| Crystal | Space group | Case | Functional | Remark | Result |
|---|---|---|---|---|---|
| Cu(001) on Mo-ended Mo3Si(001) (A15 structure) | - | - | ML-r2SCAN+rVV10 | this method failed a lab check | ideal work of separation 3.49 J/m² |
| SnBr₂ bilayer | - | - | ML-r2SCAN+rVV10 | this method failed a lab check | W_sep 0.208 J/m² |
| Ba₂GeSb₄S₁₀ | P4₂/mbc | nitrogen replacing sulfur, under the most favorable growth conditions for the defect | ML-r2SCAN+rVV10 with HSE06 band edges | further charges may be stable | formation energy ΔEf with the Fermi level at the center of the bandgap 2.46 eV |
| Mn₅Ge₃Pd₆Pt₆ | R3m | (011̄5) slab | ML-DFT-r2SCAN | - | vacuum work function 4.61 eV |